According to ML-r²SCAN, Ca5Mg11Sn8 in Pmn2_1 has a maximum plasma frequency of 1.32 eV.
According to ML-r²SCAN, HfZr2Sc2Pd2As4 in Pm has a maximum plasma frequency of 2.02 eV.
At the ML-r²SCAN level, Sc6RuAu5 in Cmmm shows a maximum plasma frequency of 5.03 eV.
According to ML-r²SCAN, Hf3Be6Ga3Co6Ni in P-62m has a maximum plasma frequency of 2.80 eV.
According to ML-r²SCAN, Y3Pt4Ge2Si2 in Immm has a maximum plasma frequency of 4.09 eV.
According to ML-r²SCAN, CuNAlPt in Pmmm has a maximum plasma frequency of 6.65 eV.
According to ML-r²SCAN, Mg2Ag8Zn in Imm2 has a maximum plasma frequency of 7.46 eV.
At the ML-r²SCAN level, Nb6PdFe2 in P-62m shows a maximum plasma frequency of 3.59 eV.
At the ML-r²SCAN level, CuPd2O4 in Cmmm shows a maximum plasma frequency of 2.21 eV.
According to ML-r²SCAN, Ba3Nb11Al3Sn14 in Cmmm has a maximum plasma frequency of 2.77 eV.
At the ML-r²SCAN level, Ba8Ta3In16Ag4Mo9 in P4mm shows a maximum plasma frequency of 2.76 eV.
According to ML-r²SCAN, Y3Ni2Cu9 in Immm has a maximum plasma frequency of 4.64 eV.